## amorphous Ni41Co20P17Al22
ML-r2SCAN results
remark: a learned potential made the glass; the modulus is about 15% above a fully relaxed glass's
modulus of elasticity: 142 GPa

## Ag<sub>24</sub>SiSb<sub>7</sub>Sn<sub>32</sub> (No. 1)
ML-HSE06 results
predicted electronic band gap: 0.00 eV

## ZrSi<sub>2</sub>(010) (Cmcm)/LaGaO<sub>3</sub>(110) (Pnma)
ML-r2SCAN+rVV10 with HSE06 band edges results
remark: this method failed a lab check
n-SBH: 1.73 eV

## Sn<sub>0.15</sub>Si<sub>0.35</sub>Se<sub>0.39</sub>S<sub>0.11</sub> glass
ML-r2SCAN+rVV10 results
remark: a learned potential made the glass
density ρ: 3.73 g/cc